Zn2Rh3Mg3B [P-62m] by ML-r2SCAN meta-GGA → wavelength at the reflectance minimum 559 nm
Te2Ti2Si15 [R-3m] by ML-r2SCAN meta-GGA → wavelength at the reflectance minimum 527 nm
PaRhKSe3 [Cmcm] by ML-r2SCAN meta-GGA → wavelength at the reflectance minimum 491 nm
Ni7Ba3C2 [R-3m] by ML-r2SCAN meta-GGA → wavelength at the reflectance minimum 552 nm
ordered Hf0.5Zr0.5Pd2Zn [P4/mmm] by ML-r2SCAN meta-GGA → wavelength at the reflectance minimum 533 nm
Sn3AuMg2 [Cm] by ML-r2SCAN meta-GGA → wavelength at the reflectance minimum 581 nm
MgPtLa2 [P4/mmm] by ML-r2SCAN meta-GGA → wavelength at the reflectance minimum 542 nm
Y2Co3Ru [P63/mmc] by ML-r2SCAN meta-GGA → wavelength at the reflectance minimum 519 nm
Zn3MgSc [Cmcm] by ML-r2SCAN meta-GGA → wavelength at the reflectance minimum 440 nm
Ti5RuIr4 [P4/mmm] by ML-r2SCAN meta-GGA → wavelength at the reflectance minimum 636 nm
Ga6IrBa [P4/mmm] by ML-r2SCAN meta-GGA → wavelength at the reflectance minimum 457 nm
NbHf4Sc3N8 [R-3m] by ML-r2SCAN meta-GGA → wavelength at the reflectance minimum 398 nm
Ca3Pd2Ag7 [P-6m2] by ML-r2SCAN meta-GGA → wavelength at the reflectance minimum 452 nm
In4AgRh3 [Im-3m] by ML-r2SCAN+rVV10 → wavelength at the reflectance minimum 479 nm
NbAl2Ge3Pd2 [P21/m] by ML-r2SCAN meta-GGA → wavelength at the reflectance minimum 537 nm
ZrRh4P2Ga [P4/mmm] by ML-r2SCAN meta-GGA → wavelength at the reflectance minimum 578 nm